Q: What does ML-r2SCAN+rVV10 give for amorphous SnO2-GeO2-HfO2 (42 mol% GeO2 and 10 mol% HfO2, balance SnO2) (remark: a learned potential made the glass)?
A: The tensile modulus is 100 GPa.

Task: estimate the ML-HSE06 result for the B self-interstitial (B_i) in SbB3O6 (R3) (remark: further charges may be stable).
Answer: ε(0/+) − Ev 3.36 eV

Task: estimate the ML-HSE06 + spin-orbit coupling result for the Ge/GaAs0.5625Sb0.4375 heterojunction (substrate: GaAs(001)) (remark: this method failed a lab check).
Answer: conduction-band offset (GaAs0.5625Sb0.4375 minus Ge) 0.12 eV

Task: estimate the ML-r2SCAN with HSE06 band edges result for a Ti-for-Si substitution (TiSi) in Be2GeSiAs4 (I-4) (growth conditions giving the lowest defect formation energy) (remark: further charges may be stable).
Answer: defect formation energy with EF halfway between the VBM and CBM 1.34 eV

Task: estimate the ML-r2SCAN result for Cu4ZnNi (F-43m).
Answer: formation energy 0.02 eV atom⁻¹

Q: What does ML-r2SCAN give for amorphous Hf66Te34 oxide (remark: a learned potential made the glass)?
A: The zero-frequency dielectric constant is 17.6.

Q: What does ML-r2SCAN give for Y8PtSe4S3 (R-3m)?
A: The predicted bandgap is 0.00 eV.

Task: estimate the ML-r2SCAN+rVV10 result for Ag(001) deposited on VC(110) (remark: this method failed a lab check).
Answer: ideal work of separation (W_sep) 2.39 J/m2

Task: estimate the ML-r2SCAN with hybrid band edges result for a 1L MoS2 channel with an a-Zr0.7Al0.3O1.35N0.34 dielectric (remark: a learned potential made the glass; this method failed a lab check).
Answer: ΔEc (Zr0.7Al0.3O1.35N0.34 relative to MoS2) 1.73 eV

Q: What does ML-r2SCAN with HSE06 band edges give for a N vacancy defect (VN) in C4H8N10O4 (P21/c) (growth conditions giving the lowest defect formation energy) (remark: further charges may be stable)?
A: The defect formation energy with EF halfway between the VBM and CBM is 1.31 eV.

Task: estimate the ML-r2SCAN result for a film of Ga3Bi on a-HfO2 (remark: a learned potential made the glass; this method failed a lab check).
Answer: effective work function 3.99 eV

Q: What does ML-HSE06 give for a Te antisite on the Cd site (TeCd) in CdTe (F-43m) (remark: further charges may be stable)?
A: The ε(0/+) − Ev is 0.51 eV.